Neither calculated nor measured, every value below is a machine-learned model's estimate of what the named method would find. Some random noise has been added.

Q: What is the ML-estimated r2SCAN impurity-modified work of separation for the Ru(0001)/C-ended tungsten carbide-type WC(0001) interface with 2.7e14 atoms/cm² of Mg (remark: not checked against measurements)? A: 3.2 J/m².
The ML-estimated r2SCAN+rVV10 prediction for the relaxed work of separation (impurity left on the energetically preferred surface) of Nb(110) on fluorite-type BaF2(110) with a sheet density of 9.7e14 B atoms per cm² trapped beneath the film (remark: this method failed a lab check: a work of adhesion's change between two substrates) is 0.7 J/m2.
Next is the 1NN complex of an interstitial Fe atom with one F atom in an interstitial position in 3C-SiC (remark: all defects neutral), where ML-estimated HSE06 puts the defect-pair binding energy at 2.5 eV.
For a system consisting of Sn substituting for Si at the interface of SiGe(110) with an overlayer of K (remark: an idealized interface), the ML-estimated r2SCAN best-site segregation energy (interface minus semiconductor interior) is -0.70 eV.
Result for Al at an interstitial site next to As substituting for W in bulk 2H-WS2 (remark: all defects neutral), ML-estimated HSE06 level, defect-defect binding energy: 2.25 eV.
At the ML-estimated HSE06 level, the defect binding energy (pair and separate parts all uncharged, positive means bound) for an interstitial H atom and an extra Fe atom between lattice sites in adjacent positions in the InGaZnO4 lattice is 0.3 eV.
In this work, the association energy (energy released on pairing, with all species neutral) for substitutional Ga on the Ge site directly beside Te substituting for Ge in Ge (Fd-3m) at the ML-estimated HSE06 level is 1.2 eV.
